crystal & symmetry & case & functional & remark & result \\
\hline
orthorhombic HoSeBr & Pmmn, orthorhombic & interstitial Cu atom (Cu_{i}) & an ML model of the study of a defect (r2SCAN+rVV10, against HSE06's band edges) & further charges may be stable & formation energy of the defect with the Fermi level at mid-gap, under growth conditions that favour it 0.65 eV \\
monoclinic Sr5MgO6 & C2/m, monoclinic & neutral Mg vacancy defect (Vac_{Mg}), magnesium chemical potential at its upper limit & ML-r2SCAN meta-GGA & - & E_form 7.07 eV \\
LaAlN2 & Pmc21 & - & ML-r2SCAN meta-GGA & - & mean linear CTE at room temperature 6.5 10⁻⁶/K \\
(011)-oriented monoclinic In3Cu3Pd4Rh2 surface & P2_1/c, monoclinic & - & ML-r2SCAN meta-GGA & - & E_vac − EF 4.49 eV \\